# Predictions of a model fitted to DFT for possibly hypothetical materials (not calculations)

formula; symmetry; functional; average electron effective mass [m0]
triclinic Mg3Ga2O5F2; P-1, triclinic; ML-r²SCAN; 0.40
triclinic Ca3SiO4I2; P-1, triclinic; ML-r²SCAN; 0.47
rhombohedral BaReCl6; R-3m, rhombohedral; ML-r2SCAN+rVV10; 4.8
orthorhombic RaFe(PO4)Cl; P212121, orthorhombic; ML-r²SCAN; 22.1
monoclinic TcBr2; C2/m, monoclinic; ML-r2SCAN+rVV10; 1.89
triclinic HgC12N6H8Cl2; P-1, triclinic; ML-r2SCAN+rVV10; 3.5
triclinic Rb3GaCoH7; P-1, triclinic; ML-r²SCAN; 1.29
cubic ordered Hg0.875Cd0.125Ga2O4; P-43m, cubic; ML-r2SCAN+rVV10; 0.201
triclinic NbTeSeI2; P-1, triclinic; ML-r2SCAN+rVV10; 1.17
orthorhombic BaVO3Cl; Pnma, orthorhombic; ML-HSE06 with spin-orbit coupling where it matters, over all directions; 2.66
trigonal C10H12N2O7; P31m, trigonal; ML-r2SCAN+rVV10; 6.6
Bi3SbS7; P-1; ML-r²SCAN; 0.57
monoclinic K3VCl6; C2/c, monoclinic; ML-r2SCAN+U+rVV10; 25.0
rhombohedral Tl4YNp3S8; R-3m, rhombohedral; ML-r2SCAN+rVV10; 0.95
rhombohedral Mg3Al2O6; R-3m, rhombohedral; ML-r2SCAN+rVV10; 0.40
C10H22Cl4N2Pd; P21/c; ML-r2SCAN+rVV10; 8.6
monoclinic C16H17NO4SeZn; P21, monoclinic; ML-r2SCAN+rVV10; 6.9
tetragonal Rb2SeI2Br4; I4/m, tetragonal; ML-r2SCAN+rVV10; 0.35
orthorhombic Si4Te8P4Os2Ru3; P21212, orthorhombic; ML-r2SCAN+rVV10; 0.58
cubic Tl2SiP2S8; F-43m, cubic; ML-r2SCAN+rVV10; 0.96
CaAgSnF7; Cm; ML-r²SCAN; 0.65
monoclinic Cs3Al3(PO4)4; C2/c, monoclinic; ML-r²SCAN; 0.50
Rb3RhF6; Fm-3m; ML-r2SCAN+rVV10; 3.0
Co2As2O7; C2/c; ML-r2SCAN+U; 0.42